In place of calculations or measurements, all entries below give a machine-learned model's estimate of what the named method would yield. Some random noise has been added.

Estimated r2SCAN puts the work of separation (relaxed separated slabs minus the joined interface, per unit area, with the impurity on its preferred side) for the interface between Co(0001) and orthorhombic perovskite-type LaScO3(100) containing 1.2e15 atoms/cm² of chlorine (remark: not checked against measurements) at 0.9 J/m².
Going by estimated r2SCAN+rVV10, the relaxed work of separation for Os(0001) on HfO2(101) (tetragonal zirconia type) with 13.4 fluorine atoms per square nanometre where the two meet (remark: this method failed a lab check: a work of adhesion's change between two substrates) should be about 1.5 J/m².
For phosphorus at a site normally held by Si at the boundary between SiGe(100) and a film of ZrVSi (remark: an idealized interface), estimated r2SCAN gives the interface segregation energy (referenced to the dopant inside the semiconductor, negative if the best interface site attracts it) as -1.5 eV.
The estimated HSE06 prediction for the E_bind (neutral defects, isolated defects minus complex) of Li on Si's site next to Li on Si's site in diamond cubic Si (Fd-3m) is 2.1 eV.
The estimated r2SCAN+rVV10 data give the relaxed film-substrate work of separation for a layer of Pb(111) on a substrate of rock salt-type NaCl(110) with boron at a dose of 7.3e14 cm^-2 sandwiched between them (remark: this method failed a lab check: a work of adhesion's change between two substrates) as 0.4 J/m².
We consider one aluminum atom in place of a host Si atom at the boundary between Si(110) and a film of V (remark: an idealized interface), for which the estimated r2SCAN dopant segregation energy (positive if the dopant prefers the semiconductor interior to every interface site) is about -1.64 eV.
Applied to the Ta(110)/Al2O3(11-20) (corundum type) boundary decorated with 12.6 atoms/nm² of carbon (remark: not checked against measurements), estimated r2SCAN gives the film-substrate work of separation (including relaxation, with the impurity remaining on the surface where it is more stable) as about 1.12 J/m².
